Rough figures, taken from calculations and perturbed at random.

The short answer is that the approximate r2SCAN meta-GGA transition level above valence band (+1/0) for Mg on Al's site next to interstitial H in wurtzite AlN (P63mc) is about -0.3 eV.
Within approximate r2SCAN meta-GGA, the segregation energy (from the interior of In0.5Ga0.5P) for Bi in place of As or P at the interface of In0.5Ga0.5P on GaAs(001) (1.56×10¹⁴ per cm²) comes to about -0.1 eV.
Method: approximate r²SCAN+rVV10; property: work of separation; structure: TiO2 (100) (P4_2/mnm) on a KH (100) (Fm-3m) substrate; value: about 0.66 J/m².
Going by approximate dielectric-dependent hybrid with spin–orbit coupling, the electron barrier from the first layer into the second for the junction between SrTi0.75Zr0.25O3 and Na0.5K0.5SbO3 on a (001) K0.5Na0.5SbO3 substrate (remark: this method failed a lab check: barrier for electrons) should be about -1.94 eV.
Going by approximate r²SCAN+rVV10 with HSE06 band edges, the hole barrier from the lower sheet into the upper for the YOI/SnS2 vdW heterojunction (remark: this method failed a lab check: barrier for holes) should be about -0.8 eV.
The entry for the Si0.75Ge0.25/Si(110) interface (remark: the alloy is an ordered stand-in) records the approximate r2SCAN meta-GGA valence band offset (Si0.75Ge0.25 less Si) as 0.24 eV.
For the solute-vacancy binding energy (positive if they attract) for diffusion of the Pd_Ti-V_Ti complex in Ti (P6_3/mmc, hcp), the approximate r2SCAN meta-GGA value is about 0.06 eV.
Approximate HSE06 hybrid DFT | B in place of Ge or Si at the interface of Ge on Si0.25Ge0.75(001) (1.59×10¹⁴ per cm²) (remark: the alloy is an ordered stand-in) | segregation energy (from the interior of Ge) | 0.1 eV
